Surrogate-model predictions (not calculations).

tetragonal Ca<sub>2</sub>YMg<sub>2</sub>Ge<sub>2</sub>O<sub>8</sub>(SbO<sub>4</sub>) (space group I4<sub>1</sub>/acd); ML-hybrid DFT (HSE06); estimated bandgap energy: 4.7 eV
ZnSb2 (space group Pbca); ML-hybrid DFT (HSE06); estimated bandgap energy: 0.8 eV
K2CeSnTe4 (space group C2); ML-hybrid DFT (HSE06); estimated bandgap energy: 0.7 eV
monoclinic Cs<sub>2</sub>MgGeTe<sub>4</sub> (space group C2); ML-GW (G₀W₀@HSE06); estimated bandgap energy: 2.6 eV
tetragonal Sr<sub>4</sub>Zn<sub>8</sub>FeBi<sub>7</sub> (space group I4/m); ML-hybrid DFT (HSE06); estimated bandgap energy: 0.0 eV
SrAlGaTe4 (space group P213); ML-DD-r2SCANH with spin-orbit coupling; estimated bandgap energy: 2.1 eV
monoclinic InTiAsO<sub>6</sub> (space group P2/m); ML-hybrid DFT (HSE06); estimated bandgap energy: 3.7 eV
monoclinic Cs<sub>3</sub>Rb<sub>2</sub>NaCl<sub>6</sub> (space group C2/m); ML-hybrid DFT (HSE06); estimated bandgap energy: 6.2 eV
Y3Sn5Ir5Pb2O30 (space group P-31c); ML-hybrid DFT (HSE06); estimated bandgap energy: 0.3 eV
rhombohedral CsHfTcN<sub>4</sub> (space group R-3m); ML-hybrid DFT (HSE06); estimated bandgap energy: 2.3 eV
triclinic SmYCuTeS<sub>2</sub> (space group P-1); ML-hybrid DFT (HSE06) (remark: 4f levels left out); estimated bandgap energy: 1.1 eV
rhombohedral Mg<sub>5</sub>SeS<sub>4</sub> (space group R3m); ML-G0W0 with spin-orbit coupling; estimated bandgap energy: 4.5 eV
triclinic RbHWSeO<sub>7</sub> (space group P-1); ML-GW (G₀W₀@r2SCAN); estimated bandgap energy: 6.3 eV
C12H21NO4 (space group P1); ML-hybrid DFT (HSE06); estimated bandgap energy: 6.3 eV
monoclinic CuCa<sub>4</sub>Se<sub>5</sub> (space group C2/m); ML-hybrid DFT (HSE06); estimated bandgap energy: 0.3 eV
C8H8Cl2N4Ni (space group P-1); ML-hybrid DFT (HSE06); estimated bandgap energy: 3.7 eV
Ti2SnTe2F18 (space group Pna21); ML-hybrid DFT (HSE06); estimated bandgap energy: 5.0 eV
monoclinic Tl<sub>3</sub>Bi<sub>2</sub>CrTe<sub>6</sub> (space group C2/m); ML-hybrid DFT (HSE06); estimated bandgap energy: 0.2 eV
trigonal Li<sub>2</sub>BaSe<sub>2</sub> (space group P-3m1); ML-hybrid DFT (HSE06); estimated bandgap energy: 3.3 eV
barium thorium fluoride Ba₂ThF₈ (space group I4/mmm); ML-hybrid DFT (HSE06); estimated bandgap energy: 9.1 eV
trigonal LaCeGeF<sub>2</sub> (space group P3m1); ML-hybrid DFT (HSE06); estimated bandgap energy: 0.7 eV
CaTaCo2Ag3Te8 (space group Pmn21); ML-GW (G₀W₀@r2SCAN); estimated bandgap energy: 0.7 eV
Gd3NbO7 (space group Pc); ML-hybrid DFT (HSE06); estimated bandgap energy: 4.5 eV
triclinic NaTmHfSe<sub>4</sub> (space group P-1); ML-hybrid DFT (HSE06) (remark: 4f levels left out); estimated bandgap energy: 2.0 eV
CsSr2UBr8 (space group Cm); ML-hybrid DFT (HSE06); estimated bandgap energy: 2.8 eV
MgB2O4 (space group P3m1); ML-hybrid DFT (HSE06); estimated bandgap energy: 7.8 eV
TlCa2SbO6 (space group R-3); ML-hybrid DFT (HSE06); estimated bandgap energy: 2.8 eV
Cu2BeTiTe4 (space group I-42m); ML-HSE06+D3; estimated bandgap energy: 1.0 eV
rhombohedral Bi<sub>3</sub>Zn<sub>2</sub>Nb<sub>3</sub>O<sub>14</sub> (space group R-3m); ML-hybrid DFT (HSE06); estimated bandgap energy: 3.3 eV
triclinic KBa<sub>13</sub>AlHg<sub>4</sub>Te<sub>17</sub> (space group P1); an ML model of an optimally tuned hybrid with spin-orbit coupling; estimated bandgap energy: 1.9 eV
monoclinic LiAlC<sub>2</sub>S<sub>6</sub> (space group C2); ML-DD-r2SCANH; estimated bandgap energy: 3.7 eV
Y9Sn2Se12O (space group C2/m); ML-hybrid DFT (HSE06); estimated bandgap energy: 0.0 eV